Estimates, from a fitted model

What's the ML-estimated refractive index n of TlAgS2? It's 2.76. In addition, the ML-estimated refraction index of HoIO3Ru is 2.47.